Ag2BiInTe4 in Pmn21, at 300 K
functional: ML-r2SCAN+rVV10
wavenumber below which vibrational modes carry 90% of the heat current: 64.2 cm^-1

NaMnSeO5H in P21/c, at 300 kelvin
functional: ML-r2SCAN+U
wavenumber below which vibrational modes carry 90% of the heat current: 158 cm^-1

Mo2Zn3V6Ca2O26 in P-31m, at 300 kelvin
functional: ML-r2SCAN
wavenumber below which vibrational modes carry 90% of the heat current: 236 cm^-1

AcGeAsO2 in Cmcm, at 300 kelvin
functional: ML-r2SCAN
wavenumber below which vibrational modes carry 90% of the heat current: 185 cm^-1